Machine-learning estimates, not calculations

bixbyite In2O3, nearest-neighbor pair of a S atom occupying an O site and substitutional P on the In sublattice by ML-HSE06 => binding energy (positive if they attract) (P_In(+2) + S_O(0) → P_In–S_O(+2)) 0.83 eV
α-quartz SiO2, single As atom replacing Si in the first coordination shell of Se on the O sublattice by surrogate HSE06 (remark: shallow levels aren't counted) => energy of the +1/-1 transition above the valence band top 4.32 eV
ZrO2, Hf in interstitial configuration with charge 0, monoclinic by estimated r2SCAN => hopping barrier for long-range diffusion 2.36 eV
rutile SnO2 (P42/mnm), complex of Ba on the Sn site and Ta replacing a Sn atom by estimated HSE06 => equilibrium binding energy at the conduction band's bottom 1.25 eV
orthorhombic YF3, W(i) in charge state +1 by ML-predicted r2SCAN => hopping barrier for long-range diffusion 1.48 eV
bixbyite Sc2O3, complex of a La_Sc substitution and tantalum in place of one scandium atom by ML-HSE06 => binding energy in the neutral charge state 0.28 eV
zinc-blende InP (F-43m), O on P's site next to interstitial vanadium (V, which isn't a vacancy) by estimated HSE06 hybrid DFT => binding energy (positive if they attract) (Fermi level at the conduction band's bottom) 1.04 eV
beta-Ga2O3 (C2/m), C on O's site next to interstitial vanadium (V, which isn't a vacancy) by surrogate DFT-HSE06 => binding energy of the complex (neutral defects, positive = bound) 2.2 eV
diamond-cubic Ge (Fd-3m), Zn on Ge's site next to Zn on Ge's site by ML-HSE06 => binding energy (positive if they attract) (Fermi level at the conduction band's bottom) -1.45 eV
Y3Al5O12 (Ia-3d), interstitially diffusing N carrying total charge +1, garnet by ML-estimated HSE06 => activation energy for migration 1.44 eV
hcp Ru, O(Ru) diffusing via V(Ru) by ML-r2SCAN => diffusion barrier 1.53 eV
La2O3 (P-3m1), migration of interstitial Bi, hexagonal, charge +5 by ML-HSE06 => migration barrier 1.61 eV
fluorite CaF2, Al on Ca's site next to In on Ca's site by estimated HSE06 => binding energy (positive if they attract) (Al_Ca(+1) + In_Ca(-1) → Al_Ca–In_Ca(0)) 1.15 eV
zinc-blende CdTe (F-43m), interstitial lithium beside substitutional hafnium on the cadmium sublattice by ML-HSE06 (remark: shallow levels aren't counted) => thermodynamic charge transition level (+3/+1) from the valence band 1.12 eV
wurtzite zinc monoxide, diffusion of interstitial vanadium, neutral by ML-HSE06 => migration barrier 0.93 eV
4H-SiC, vacancy left by a missing Si atom directly beside one Li atom in place of a host Si atom by surrogate HSE06 => energy released by the reaction Li_Si(-2) + v_Si(-1) → Li_Si–v_Si(-3) -0.29 eV
rock-salt MgO, vacancy left by a missing O atom next to one Ca atom in place of a host Mg atom by ML-HSE06 => energy released by the reaction Ca_Mg(0) + v_O(0) → Ca_Mg–v_O(0) 0.1 eV
α-Al2O3 (R-3c), first-neighbour pair formed by the Ti_Al substitutional defect and As on the O sublattice by surrogate HSE06 => complex binding energy for total charge -2 -0.11 eV
zinc-blende ZnTe, La on the Zn sublattice and a vacancy left by a missing Te atom side by side by surrogate HSE06 => binding energy (positive if they attract) (Fermi level at the valence band's top) -0.23 eV
wurtzite GaN, interstitial Mn immediately neighbouring C on the N sublattice by surrogate HSE06 => binding energy (attraction positive) for C_N(-1) + Mn_i(0) → C_N–Mn_i(-1) 0.32 eV
h-BN, single Zn atom replacing B with Mn at a site normally held by B as its nearest neighbour by surrogate HSE06 => binding energy for E_F pinned at the conduction band's bottom -0.67 eV
BeO, -2 state of Te_O bound to a nearest-neighbour O vacancy, wurtzite by ML-estimated HSE06 => energy barrier for diffusion (excluding formation) 5.51 eV
C (Fd-3m), complex of an aluminum atom occupying a carbon site and tellurium at a carbon site by ML-estimated HSE06 => binding energy of the neutral pair 3.67 eV
zinc-blende SiGe, substitutional C on the Ge sublattice paired with an O atom at an interstitial site, an ordered alloy by estimated HSE06 => charge-neutral pair binding energy 0.65 eV